According to ML-DFT-r2SCAN, monoclinic Ho$_3$ScB$_4$Ir$_2$ (space group C2) has an unscreened plasma frequency of 2.30 eV. According to ML-DFT-r2SCAN, Ba2ScAu3Ge4 (space group P-4m2) has an unscreened plasma frequency of 3.29 eV. At the ML-DFT-r2SCAN level, orthorhombic Au$_{13}$Ga$_7$ZnSr$_{13}$ (space group C222$_1$) shows an unscreened plasma frequency of 2.23 eV. At the ML-DFT-r2SCAN level, monoclinic Au$_2$Cu$_3$Ga (space group C2/c) shows an unscreened plasma frequency of 6.72 eV. According to ML-DFT-r2SCAN, Sc3Sm2Ge3 (space group Cmcm) has an unscreened plasma frequency of 1.69 eV. At the ML-r2SCAN+U level, rhombohedral Am$_6$PuO$_{12}$ (space group R$\bar{3}$) shows an unscreened plasma frequency of 0.79 eV. At the ML-DFT-r2SCAN level, orthorhombic Pd$_4$ZrCo$_3$ (space group Cmmm) shows an unscreened plasma frequency of 3.84 eV. According to ML-DFT-r2SCAN, hexagonal Zr$_3$LaGe$_2$ (space group P6$_3$/mmc) has an unscreened plasma frequency of 2.92 eV. According to ML-DFT-r2SCAN, hexagonal PtIr$_2$Mg$_6$ (space group P$\bar{6}$m2) has an unscreened plasma frequency of 4.46 eV. According to ML-DFT-r2SCAN, rhombohedral ScCu$_6$Ge$_2$ (space group R$\bar{3}$m) has an unscreened plasma frequency of 4.94 eV. According to ML-DFT-r2SCAN, orthorhombic Ag$_4$Ni$_4$Ga$_3$In$_3$As$_8$ (space group Cmmm) has an unscreened plasma frequency of 2.91 eV. At the ML-DFT-r2SCAN level, orthorhombic GaCrTa (space group Pnma) shows an unscreened plasma frequency of 2.41 eV. According to ML-DFT-r2SCAN, Nb3Fe2Ni2 (space group I4/mmm) has an unscreened plasma frequency of 3.81 eV. According to ML-DFT-r2SCAN, orthorhombic CoPtHf (space group Imma) has an unscreened plasma frequency of 3.08 eV. At the ML-DFT-r2SCAN level, monoclinic Al$_6$Ga$_2$Hf (space group C2/m) shows an unscreened plasma frequency of 5.73 eV. According to ML-DFT-r2SCAN, orthorhombic Cu$_3$NiBa$_2$ (space group Fmmm) has an unscreened plasma frequency of 3.40 eV. At the ML-DFT-r2SCAN level, MoCrRh5Pt (space group Amm2) shows an unscreened plasma frequency of 3.89 eV. According to ML-DFT-r2SCAN, tetragonal In$_2$AgHf (space group P4/mmm) has an unscreened plasma frequency of 4.85 eV. According to ML-DFT-r2SCAN, orthorhombic Tl$_6$Gd$_3$CaSr$_2$ (space group Pmmm) has an unscreened plasma frequency of 3.44 eV. According to ML-DFT-r2SCAN, tetragonal RhCrNb$_2$ (space group P4/mmm) has an unscreened plasma frequency of 4.91 eV. According to ML-DFT-r2SCAN, monoclinic Pt$_2$AgIrBa$_8$ (space group P2/m) has an unscreened plasma frequency of 1.85 eV. At the ML-DFT-r2SCAN level, cubic CoBaSi$_2$ (space group I$\bar{4}$3m) shows an unscreened plasma frequency of 2.24 eV. At the ML-DFT-r2SCAN level, hexagonal ZnPdZr (space group P6$_3$/mmc) shows an unscreened plasma frequency of 4.77 eV. According to ML-r2SCAN+rVV10, SrRhBi3 (space group Pmn21) has an unscreened plasma frequency of 2.98 eV.